formula  space group  case  functional  result
CaCdSn2As4  I-4  -  ML-r2SCAN meta-GGA  mean lattice thermal conductivity with one isotope of each element at 300 K by the Boltzmann equation in r2SCAN 1.6 W/(m K)
barium vanadium fluoride BaV2F6  P-31m  absolute temperature 300 K  ML-r²SCAN+U  isotopically pure lattice thermal conductivity 2.8 W/(m K)
Sr8Ca12Ge5I12Cl8  P-1  -  ML-r²SCAN+rVV10  mean lattice thermal conductivity with one isotope of each element at 300 K by the Boltzmann equation in r2SCAN 0.8 W/(m K)
barium indium hydride Ba2InH7  C2/c  absolute temperature 300 K  ML-r2SCAN meta-GGA  isotopically pure lattice thermal conductivity 2.6 W/(m K)
SrScAlGeO6  C2/c  at 300 K  ML-r2SCAN meta-GGA  isotopically pure lattice thermal conductivity 4 W/(m K)
Sr7Ca6ZnBr6O11  P42/mnm  temperature: 300  ML-r2SCAN meta-GGA  mean lattice thermal conductivity with one isotope of each element at 300 K by the Boltzmann equation in r2SCAN 1.8 W/(m K)
K6Mg10Be5As4P8  Pmm2  -  ML-r2SCAN meta-GGA  mean lattice thermal conductivity with one isotope of each element at 300 K by the Boltzmann equation in r2SCAN 2.9 W/(m K)
NaSc2InP2S10  Imm2  -  ML-r2SCAN meta-GGA  mean lattice thermal conductivity with one isotope of each element at 300 K by the Boltzmann equation in r2SCAN 0.9 W/(m K)
Ca6GeO8  Fm-3m  absolute temperature 300 K  ML-r2SCAN meta-GGA  isotopically pure lattice thermal conductivity 8 W/(m K)
Ag2Ga2TeS3  C2  absolute temperature 300 K  ML-r2SCAN meta-GGA  isotopically pure lattice thermal conductivity 0.7 W/(m K)
calcium zinc oxide Ca2ZnO3  P4_2/mmc  -  ML-r2SCAN meta-GGA  mean lattice thermal conductivity with one isotope of each element at 300 K by the Boltzmann equation in r2SCAN 9 W/(m K)
AgBe2AsS4  I-42m  absolute temperature 300 K  ML-r2SCAN meta-GGA  isotopically pure lattice thermal conductivity 3 W/(m K)
Sr5O(NbO4)3  P6_3/m  absolute temperature 300 K  ML-r2SCAN meta-GGA  isotopically pure lattice thermal conductivity 1.4 W/(m K)
Ca3As2S8  R-3c  absolute temperature 300 K  ML-r²SCAN+rVV10  isotopically pure lattice thermal conductivity 0.8 W/(m K)
cesium indium arsenide Cs3InAs2  Ibam  temperature: 300  ML-r²SCAN+rVV10  mean lattice thermal conductivity with one isotope of each element at 300 K by the Boltzmann equation in r2SCAN 0.5 W/(m K)
CdGeSe2  P3m1  absolute temperature 300 K  ML-r²SCAN+rVV10  isotopically pure lattice thermal conductivity 1.8 W/(m K)
Ga2AlSbTe6  P2_1  -  ML-r2SCAN meta-GGA  mean lattice thermal conductivity with one isotope of each element at 300 K by the Boltzmann equation in r2SCAN 1.1 W/(m K)
CaZr3Ge9O26  P31m  temperature: 300  ML-r2SCAN meta-GGA  mean lattice thermal conductivity with one isotope of each element at 300 K by the Boltzmann equation in r2SCAN 4 W/(m K)
AgGaS2  I-42d  at 300 K  ML-r2SCAN meta-GGA  isotopically pure lattice thermal conductivity 1.0 W/(m K)
Sc3TaN2O12  I422  at 300 K  ML-r2SCAN meta-GGA  isotopically pure lattice thermal conductivity 2.3 W/(m K)
KFeAl2(PO4)3·2H2O  C2/c  absolute temperature 300 K  ML-r²SCAN+U  isotopically pure lattice thermal conductivity 2.1 W/(m K)
KBa10InBi6P2  Cc  absolute temperature 300 K  ML-r2SCAN meta-GGA  isotopically pure lattice thermal conductivity 0.5 W/(m K)
samarium manganese scandium oxide Sm2MnScO6  P-1  absolute temperature 300 K  ML-r²SCAN+U  isotopically pure lattice thermal conductivity 4 W/(m K)
Sr2ZnSiS5  Cc  at 300 K  ML-r2SCAN meta-GGA  isotopically pure lattice thermal conductivity 0.9 W/(m K)